Surrogate-model predictions

Within surrogate r2SCAN+rVV10, P42/nmc ZrO2(100) on I4/mmm Ba4Sb2O(001) is found to have a work of separation of 1.23 J/m². Within surrogate r2SCAN+rVV10, an orthorhombic TiB(001)/cubic KF(100) stack (remark: this method failed a lab check: work of separation) is found to have a work of separation of 0.81 J/m².